Estimated by a model fitted to DFT

{"formula": "Pnma GeS(100) on Fm-3m Cs2SnCl6(111)", "xc": "ML-r²SCAN+rVV10", "work of separation [J m⁻²]": 0.27}
{"formula": "HgF₂(110) on Bi₂S₃(100)", "xc": "ML-r²SCAN+rVV10", "work of separation [J m⁻²]": 0.79}
{"formula": "P63/mmc Tc(10-10) on Pnma MgB4(101)", "xc": "ML-r²SCAN+rVV10", "remark": "this method failed a lab check: work of separation", "work of separation [J m⁻²]": 3.21}
{"formula": "P63mc GaN(10-10) on R-3c NdAlO3(10-11)", "xc": "ML-r²SCAN+rVV10", "work of separation [J m⁻²]": 1.46}
{"formula": "GaSe(0001) (P6₃/mmc) on KBr(110)", "xc": "ML-r²SCAN+rVV10", "work of separation [J m⁻²]": 0.2}
{"formula": "TiSi₂(111) (Fddd) on TiB(101)", "xc": "ML-r²SCAN+rVV10", "work of separation [J m⁻²]": 4.06}
{"formula": "ZrN(100) on Ho(101̄1)", "xc": "ML-r²SCAN+rVV10", "work of separation [J m⁻²]": 2.22}
{"formula": "Pb(001) on fluorite-type CeO₂(110)", "xc": "ML-r²SCAN+rVV10", "remark": "this method failed a lab check: a work of adhesion's change between two substrates", "work of separation [J m⁻²]": 0.8}
{"formula": "Au(100) on fcc Co(100)", "xc": "ML-r²SCAN+rVV10", "work of separation [J m⁻²]": 3.35}
{"formula": "NbTe₂(201̄) on Cu₂CdSiS₄(010)", "xc": "ML-r²SCAN+rVV10", "remark": "this method failed a lab check: work of separation", "work of separation [J m⁻²]": 0.36}
{"formula": "HgIn(011̄2) on InBO₃(101̄4)", "xc": "ML-r²SCAN+rVV10", "remark": "this method failed a lab check: work of separation", "work of separation [J m⁻²]": 0.8}
{"formula": "P63/mmc Co(0001) on Pm-3m RbHgF3(110)", "xc": "ML-r²SCAN+rVV10", "remark": "this method failed a lab check: work of separation", "work of separation [J m⁻²]": 1.61}